| crystal | functional | electron barrier height [eV] |
|---|---|---|
| CaMoO4(112) (scheelite structure) covered by Ir(001) | ML-r2SCAN+rVV10 with HSE06 band edges | 1.19 |